Within ML-DFT (r2SCAN), CaHf$_{4}$Zn$_{5}$ (space group P4/mmm, #123) is found to have an enthalpy of formation of -0.23 eV per atom.
the junction between β-Ga$_{1.25}$Al$_{0.75}$O$_{3}$ and β-Al$_{0.5}$In$_{0.25}$Ga$_{1.25}$O$_{3}$, pseudomorphic on β-Al$_{1.25}$In$_{0.25}$Ga$_{0.5}$O$_{3}$(001) was studied in an ML model of a dielectric-dependent hybrid with spin–orbit coupling (remark: this method failed a lab check), where its valence band offset ΔE$_{v}$ (positive if lower in β-Al$_{0.5}$In$_{0.25}$Ga$_{1.25}$O$_{3}$) equals -0.14 eV.